Predictions of a model fitted to DFT for possibly hypothetical materials (not calculations).

Within ML-r²SCAN+rVV10, amorphous Ni67Hf13B11Ge9 oxide (remark: a learned potential made the glass) is found to have a Young's modulus of elasticity of 104 GPa.

trigonal La2O2Se(0001) covered by orthorhombic Sr2Ta2O7(010) was studied in ML-r²SCAN+rVV10 with HSE06 band edges, where its valence band discontinuity ΔE_v (positive if higher in Sr2Ta2O7) equals -2.91 eV.

Fe(110) on BP(110) (zinc blende structure) was studied in ML-r²SCAN+rVV10 (remark: this method failed a lab check), where its work of interfacial separation per unit area equals 3.34 J/m2.

An O atom occupying a P lattice site in ZnP2 (P21/c, #14) was studied in ML-DFT-HSE06 (remark: further charges may be stable), where its E(−1/0) - E_VBM equals 0.92 eV.

Within ML-DFT-r2SCAN, the (31-3) Ni5Rh5Ga2 surface (C2/m, #12) is found to have a workfunction of 4.87 eV.

Within ML-DFT-HSE06, Ti2CrSe5S (P63/m, #176) is found to have a predicted bandgap of 0.00 eV.

non-crystalline 68ZnO-16ZrO2-16SnO2 (mol%) was studied in ML-r²SCAN+rVV10 (remark: a learned potential made the glass), where its Young's modulus of elasticity equals 108 GPa.

non-crystalline As43Ge11Se32Te14 was studied in ML-DFT-HSE06 (remark: a learned potential made the glass), where its predicted E_g excluding tail states equals 1.81 eV.

Within ML-r²SCAN with HSE06 band edges, a Ge atom occupying a Te lattice site in LiZn2AlTe4 (I-42m, #121) (under the most favorable growth conditions for the defect) (remark: further charges may be stable) is found to have a formation energy with the Fermi level at midgap of 1.93 eV.

Within ML-r²SCAN with hybrid band edges, amorphous Sm2O3 on InAlAs2 (remark: a learned potential made the glass; this method failed a lab check; 4f levels left out) is found to have a conduction band offset (Sm2O3 relative to InAlAs2) of 1.43 eV.

The (10-13) surface of Zr2TiCu3 (P63/mmc) was studied in ML-DFT-r2SCAN, where its specific surface energy equals 1.86 J/m2.

MnNi9Ga2 (P4/mmm, #123) was studied in ML-DFT-r2SCAN, where its shear modulus equals 92 GPa.

Hf4Sc2Al5Sn12Ru10 (P2/m, #10) was studied in ML-DFT-r2SCAN, where its unscreened plasma frequency equals 2.42 eV.

Within ML-DFT-r2SCAN, Sr3SnO4 (R3m) is found to have a shear modulus of 34.8 GPa.

Ba2InZrTe5 (Cmc21) was studied in ML-r²SCAN+rVV10, where its heat of formation equals -1.35 eV atom⁻¹.

orthorhombic AlInN2(110) [wurtzite (10-10)] covered by trigonal MgI2(0001) was studied in ML-r²SCAN+rVV10 with HSE06 band edges, where its valence band discontinuity ΔE_v (positive if higher in MgI2) equals -1.13 eV.